Crystal	Theory	Remark	Electron barrier [eV]
NbAl3 on a Si(110) substrate	ML-r2SCAN with HSE06 band edges	this method failed a lab check	0.43